Machine-learning estimates, not calculations

{"compound": "Th (110) [Fm-3m] on top of GeF2 (101) [P212121]", "method": "ML-r2SCAN+rVV10", "remark": "this method failed a lab check: work of separation", "interfacial work of separation [J/m^2]": 3.17}
{"compound": "CeO2 (110) [Fm-3m] on top of C (111) [Fd-3m]", "method": "ML-r2SCAN+rVV10", "interfacial work of separation [J/m^2]": 1.45}
{"compound": "LaCuO3 (01-12) [R-3c] on top of InS (100) [Pnnm]", "method": "ML-r2SCAN+rVV10", "remark": "this method failed a lab check: work of separation", "interfacial work of separation [J/m^2]": 1.25}
{"compound": "RbGeI3 (100) [Pm-3m] on top of TiPtGe (100) [F-43m]", "method": "ML-r2SCAN+rVV10", "interfacial work of separation [J/m^2]": 1.18}
{"compound": "NbN (100) [Fm-3m] on top of Ta2C (0001) [P-3m1]", "method": "ML-r2SCAN+rVV10", "interfacial work of separation [J/m^2]": 3.51}
{"compound": "C (0001) [P63/mmc] on top of TiO2 (100) [P42/mnm]", "method": "ML-r2SCAN+rVV10", "remark": "this method failed a lab check: work of separation", "interfacial work of separation [J/m^2]": 0.29}
{"compound": "Ag (110) [Fm-3m] on top of CoGe2 (110) [Cmce]", "method": "ML-r2SCAN+rVV10", "interfacial work of separation [J/m^2]": 2.12}
{"compound": "Pd (111) [Fm-3m] on top of Pd2Ge (11-21) [P-62m]", "method": "ML-r2SCAN+rVV10", "interfacial work of separation [J/m^2]": 3.55}